1. a-Al₂₃.₆In₂₁.₈O₂₇.₃N₂₇.₃: ML-r²SCAN+rVV10 (remark: a learned potential made the glass) formation energy -1.65 eV/atom
2. Sn(100)/orthorhombic perovskite-structured LaScO₃(100) interface: ML-r²SCAN+rVV10 (remark: this method failed a lab check) work of separation 0.84 J/m²
3. Ru₂NiSc₄Mg in P3̄, trigonal: ML-r²SCAN energy of formation -0.40 eV per atom
4. GeSbF₅ in P1, triclinic: ML-r²SCAN+rVV10 shear modulus 10.2 GPa
5. Sn₂SrS₃ in P3̄m1, trigonal: ML-r²SCAN+rVV10 mean electron mass 0.274 electron masses
6. Ni2S in Cmc21: ML-r²SCAN bulk modulus 143 GPa
7. TiGaO₃F in Pc, monoclinic: ML-HSE predicted band gap 4.55 eV
8. I4₁/amd BaCu₂O₂(100)/P6₃/mmc AgAlO₂(101̄0) junction: ML-r²SCAN+rVV10 (remark: this method failed a lab check) work of separation 0.90 J/m²
9. Al₂MnPd₂IrTi₂ in P4̄m2, tetragonal: ML-r²SCAN shear modulus 74 GPa
10. Ru6ZnPd5 in Immm: ML-r²SCAN bulk modulus 233 GPa
11. Y12Co6Ge in Im-3: ML-r²SCAN shear modulus 31.9 GPa
12. Ta₁₁AuN₁₂ in R32, rhombohedral, (101̄0) surface plane: ML-r²SCAN work function 4.54 eV
13. Mn₇Ge₄ in Cm, monoclinic, (010) surface plane: ML-r²SCAN surface energy 1.19 J/m²
14. P2₁/m Zn₃Mo₂O₉(001)/Cmc2₁ BaZnF₄(110) junction: ML-r²SCAN+rVV10 with HSE06 band edges valence offset (film less substrate) 1.38 eV
15. Nb₃Os/Cd₂SeTe(110) stack: ML-r²SCAN interface energy 0.97 J/m²
16. a-TaNiAsS (atomic ratio Ta:Ni:As:S = 39:38:4:19): ML-r²SCAN+rVV10 (remark: a learned potential made the glass) Young's modulus 135 GPa